Compound & Space group & Theory & Result \\
\hline
SrCu4(WO3)4Br2 & C2/c & ML-DFT (r2SCAN) & hole effective mass m_p* 2.27 m_0 \\
CdZn2SbBr3 & Pm & ML-r2SCAN+rVV10 & hole effective mass m_p* 0.323 m_0 \\
La2GaF8 & C2/m & ML-DFT (r2SCAN) & hole effective mass m_p* 8.4 m_0 \\
F7 Rb3 Zr1 & Cm, #8 & ML-DFT (r2SCAN) & hole effective mass m_p* 28.1 m_0 \\
Fe3 Mn1 O12 Ta4 & P1, #1 & ML-r2SCAN+U & hole effective mass m_p* 24.2 m_0 \\
Cl8 Ga2 Sn1 & R3, #146 & ML-r2SCAN+rVV10 & hole effective mass m_p* 5.7 m_0 \\
RbScIn2Cl6 & R-3 & ML-r2SCAN+rVV10 & hole effective mass m_p* 3.5 m_0 \\
C8H16F4Se2 & C2/c, #15 & ML-r2SCAN+rVV10 & hole effective mass m_p* 3.6 m_0 \\
C10H14Cl2N4O7P2 & C2/c & ML-r2SCAN+rVV10 & hole effective mass m_p* 13.6 m_0 \\
Li2O2 & P63/mmc & ML-r2SCAN, averaged at 300 K, over all directions & ⟨m_h*⟩ 2.45 m_0 \\
B6 Be4 O12 S1 & I-43m, #217 & ML-DFT (r2SCAN) & hole effective mass m_p* 3.9 m_0 \\
Co1 O6 Te1 V1 & P-1, #2 & ML-DFT (r2SCAN) & hole effective mass m_p* 5.4 m_0 \\
FeCrS3 & R3c & ML-DFT (r2SCAN) & hole effective mass m_p* 1.30 m_0 \\
As1 Ba2 H1 & C2, #5 & ML-DFT (r2SCAN) & hole effective mass m_p* 1.04 m_0 \\
Br1 H1 Li1 S1 & C2/m, #12 & ML-r2SCAN+rVV10 & hole effective mass m_p* 1.59 m_0 \\
TlCaScBr6 & P-31c & ML-r2SCAN+rVV10 & hole effective mass m_p* 0.72 m_0 \\